Predictions of a model fitted to DFT.

Calculations on In$_{5}$Fe$_{3}$ in Cmmm, no. 65 with ML-r2SCAN yield a size of the spin polarisation at Fermi level of 0.9 %.

Calculations on Tb4Zr4Ta5Cr6Re5 in C2/m with ML-r2SCAN yield a volume of 18.8 Å³ per atom.